Estimated by a model fitted to DFT

1. monoclinic hafnium(IV) oxide, N–vacancy pair moving on the O sublattice, q=-1: estimated DFT (r2SCAN) migration barrier 3.2 eV
2. SiC (P63mc), Cd migration by the vacancy mechanism, 4H, on C's site, paired with a vacancy of C, charge +2: surrogate DFT (r2SCAN) migration barrier 4.76 eV
3. ordered zinc-blende In₀.₅Ga₀.₅As, diffusion of interstitial W, q=+4: surrogate hybrid DFT (HSE06) migration barrier 1.43 eV
4. monoclinic zirconium(IV) oxide, Al–vacancy pair moving on the Zr sublattice, q=-5: ML-DFT (r2SCAN) migration barrier 2.09 eV
5. zinc-blende ZnTe, diffusion of interstitial Mn, q=+2: ML-estimated hybrid DFT (HSE06) migration barrier 0.65 eV
6. rutile germanium(IV) oxide, diffusion of interstitial C, q=+4: ML-estimated hybrid DFT (HSE06) migration barrier 1.27 eV
7. ordered ferroelectric Hf₀.₅Zr₀.₅O₂, diffusion of interstitial Cr, q=+3: ML-predicted DFT (r2SCAN) migration barrier 2.67 eV
8. wurtzite beryllium monoxide, diffusion of interstitial S, q=0: surrogate DFT (r2SCAN) migration barrier 1.4 eV
9. diamond-cubic germanium, diffusion of interstitial Br, q=+3: ML-hybrid DFT (HSE06) migration barrier 1.78 eV
10. bixbyite scandium sesquioxide, diffusion of interstitial Sb, q=+1: ML-predicted hybrid DFT (HSE06) migration barrier 1.29 eV
11. rock-salt magnesium monoxide, K–vacancy pair moving on the Mg sublattice, q=-3: surrogate hybrid DFT (HSE06) migration barrier 2.41 eV
12. rhombohedral lithium metatantalate, diffusion of interstitial Lu, q=+3: estimated DFT (r2SCAN) migration barrier 3.12 eV
13. orthorhombic yttrium(III) fluoride, As–vacancy pair moving on the F sublattice, q=+1: ML-predicted DFT (r2SCAN) migration barrier 1.57 eV
14. fluorite-type calcium difluoride, diffusion of interstitial Pt, q=0: surrogate DFT (r2SCAN) migration barrier 0.97 eV
15. InGaZnO4 (P2/m), Mn migration by the interstitial mechanism, ordered crystalline, charge +1: surrogate hybrid DFT (HSE06) migration barrier 0.55 eV
16. zinc-blende gallium monophosphide, Br–vacancy pair moving on the P sublattice, q=-1: estimated hybrid DFT (HSE06) migration barrier 2.98 eV
17. diamond-cubic elemental silicon, diffusion of interstitial C, q=+2: ML-estimated hybrid DFT (HSE06) migration barrier 0.63 eV
18. GaSb (F-43m), F migration by the interstitial mechanism, zinc-blende, charge -1: ML-hybrid DFT (HSE06) migration barrier 1.04 eV
19. rutile titanium(IV) oxide, diffusion of interstitial Mn, q=0: ML-estimated DFT (r2SCAN) migration barrier 0.83 eV
20. zinc-blende indium monophosphide, S–vacancy pair moving on the P sublattice, q=-2: ML-estimated DFT (r2SCAN) migration barrier 2.28 eV
21. zinc-blende boron nitride, diffusion of interstitial Br, q=+1: ML-estimated DFT (r2SCAN) migration barrier 2.75 eV
22. wurtzite gallium mononitride, diffusion of interstitial I, q=-1: ML-predicted DFT (r2SCAN) migration barrier 1.3 eV
23. zircon-type ZrSiO₄, diffusion of interstitial C, q=0: surrogate DFT (r2SCAN) migration barrier 1.86 eV
24. tetragonal tin(II) oxide, diffusion of interstitial Zr, q=+2: ML-DFT (r2SCAN) migration barrier 1.06 eV